Task: estimate the ML-r2SCAN with HSE06's shift result for amorphous 37.5Al2O3-52.9HfO2-9.6Y2O3 (mol%) (remark: a learned potential made the glass; this method failed a lab check).
Answer: predicted Tauc gap energy ET 5.78 eV

Task: estimate the ML-r2SCAN with HSE06's shift result for amorphous Ta84Ge12Bi4 oxide (remark: a learned potential made the glass; this method failed a lab check).
Answer: predicted Tauc gap energy ET 4.68 eV

Task: estimate the ML-r2SCAN with HSE06's shift result for a-As24Ga7Te69 (remark: a learned potential made the glass; this method failed a lab check).
Answer: predicted Tauc gap energy ET 0.67 eV

Task: estimate the ML-r2SCAN with HSE06's shift result for amorphous 67B2O3-33Bi2O3 (mol%) (remark: a learned potential made the glass; this method failed a lab check).
Answer: predicted Tauc gap energy ET 4.33 eV

Q: What does ML-r2SCAN with HSE06's shift give for a-La0.81B0.19O1.286N0.143 (remark: a learned potential made the glass; this method failed a lab check)?
A: The predicted Tauc gap energy ET is 3.83 eV.

Q: What does ML-r2SCAN with HSE06's shift give for a-As47Sb18In10S25 (remark: a learned potential made the glass; this method failed a lab check)?
A: The predicted Tauc gap energy ET is 0.59 eV.

Task: estimate the ML-r2SCAN with HSE06's shift result for amorphous 70.5SiO2-15.6Al2O3-13.9BaO (mol%) (remark: a learned potential made the glass; this method failed a lab check).
Answer: predicted Tauc gap energy ET 6.59 eV

Task: estimate the ML-r2SCAN with HSE06's shift result for a-Si66Al19Te15 (remark: a learned potential made the glass; this method failed a lab check).
Answer: predicted Tauc gap energy ET 1.25 eV

Q: What does ML-r2SCAN with HSE06's shift give for amorphous 73ZrO2-18HfO2-9BaO (mol%) (remark: a learned potential made the glass; this method failed a lab check)?
A: The predicted Tauc gap energy ET is 5.18 eV.

Q: What does ML-r2SCAN with HSE06's shift give for a-La0.82Zr0.15Hf0.03O1.474N0.078 (remark: a learned potential made the glass; this method failed a lab check)?
A: The predicted Tauc gap energy ET is 3.91 eV.

Q: What does ML-r2SCAN with HSE06's shift give for a-Al0.94Sc0.06O1.018N0.321 (remark: a learned potential made the glass; this method failed a lab check)?
A: The predicted Tauc gap energy ET is 4.80 eV.

Task: estimate the ML-r2SCAN with HSE06's shift result for amorphous Ca51Fe37Ge12 oxide (remark: a learned potential made the glass; this method failed a lab check).
Answer: predicted Tauc gap energy ET 4.36 eV

Task: estimate the ML-r2SCAN with HSE06's shift result for amorphous Se76Al24 oxynitride with 65% N (remark: a learned potential made the glass; this method failed a lab check).
Answer: predicted Tauc gap energy ET 3.12 eV

Q: What does ML-r2SCAN with HSE06's shift give for amorphous Al70Ge23Zr7 oxide (remark: a learned potential made the glass; this method failed a lab check)?
A: The predicted Tauc gap energy ET is 5.07 eV.

Q: What does ML-r2SCAN with HSE06's shift give for amorphous 38.5B2O3-32.5Al2O3-29.1SiO2 (mol%) (remark: a learned potential made the glass; this method failed a lab check)?
A: The predicted Tauc gap energy ET is 6.94 eV.

Task: estimate the ML-r2SCAN with HSE06's shift result for a-Ge19Te68Se13 (remark: a learned potential made the glass; this method failed a lab check).
Answer: predicted Tauc gap energy ET 0.70 eV

Q: What does ML-r2SCAN with HSE06's shift give for amorphous 49.1Al2O3-17.5B2O3-24.6HfO2-8.8La2O3 (mol%) (remark: a learned potential made the glass; this method failed a lab check)?
A: The predicted Tauc gap energy ET is 6.22 eV.

Q: What does ML-r2SCAN with HSE06's shift give for amorphous 46.4SiO2-19Al2O3-34.5ZrO2 (mol%) (remark: a learned potential made the glass; this method failed a lab check)?
A: The predicted Tauc gap energy ET is 5.64 eV.

Q: What does ML-r2SCAN with HSE06's shift give for a-Sn9As5Te86 (remark: a learned potential made the glass; this method failed a lab check)?
A: The predicted Tauc gap energy ET is 0.35 eV.

Task: estimate the ML-r2SCAN with HSE06's shift result for amorphous Ti oxynitride with 30% N (remark: a learned potential made the glass; this method failed a lab check).
Answer: predicted Tauc gap energy ET 3.09 eV

Q: What does ML-r2SCAN with HSE06's shift give for amorphous Si52Al17B16Ti15 oxide (remark: a learned potential made the glass; this method failed a lab check)?
A: The predicted Tauc gap energy ET is 4.68 eV.

Q: What does ML-r2SCAN with HSE06's shift give for amorphous 65WO3-35HfO2 (mol%) (remark: a learned potential made the glass; this method failed a lab check)?
A: The predicted Tauc gap energy ET is 4.16 eV.

Task: estimate the ML-r2SCAN with HSE06's shift result for amorphous Al59Lu41 oxynitride with 37% N (remark: a learned potential made the glass; this method failed a lab check).
Answer: predicted Tauc gap energy ET 4.04 eV

Q: What does ML-r2SCAN with HSE06's shift give for amorphous 69.9TiO2-22.6HfO2-7.5La2O3 (mol%) (remark: a learned potential made the glass; this method failed a lab check)?
A: The predicted Tauc gap energy ET is 4.20 eV.